# Output of a DFT surrogate for known or invented materials

a (100)-oriented orthorhombic AlY<sub>3</sub>S surface (Pnma, no. 62) was studied in an ML model of the study of adsorption in HSE06 (starting from r2SCAN's structures), where its HSE06 ΔE<sub>ads</sub>(Cl) equals -3.4 eV.
Within ML-RPBE, a (110)-oriented cubic TlCr<sub>3</sub>C surface (Pm-3m, no. 221) is found to have an E<sub>ad</sub> of H using RPBE of -0.5 eV.
The (310) surface of KTi9NbGa26O5 (I4mm) was studied in ML-RPBE, where its RPBE adsorption energy of OH equals -0.9 eV.
Within ML-DFT (r2SCAN), a (100)-oriented cubic HfNi<sub>4</sub>Gd surface (F-43m, no. 216) is found to have a r2SCAN-calculated adsorption energy E<sub>ads</sub> for OH of -2.2 eV.
Within ML-RPBE, a (010)-oriented orthorhombic Zr<sub>5</sub>Se<sub>2</sub> surface (C222, no. 21) is found to have an E<sub>ad</sub> of O using RPBE of -3.0 eV.
a (0001)-oriented rhombohedral AuCo<sub>3</sub>Sb<sub>12</sub> surface (R-3, no. 148) was studied in ML-RPBE, where its E<sub>ad</sub> of H using RPBE equals 0.0 eV.
a (001)-oriented orthorhombic In<sub>6</sub>Ni<sub>3</sub>Ba surface (Pmmn, no. 59) was studied in ML-RPBE, where its E<sub>ad</sub> of O using RPBE equals -0.4 eV.
a (11-20)-oriented rhombohedral RbSbSe<sub>3</sub> surface (R3m, no. 160) was studied in ML-RPBE, where its E<sub>ad</sub> of H using RPBE equals 0.3 eV.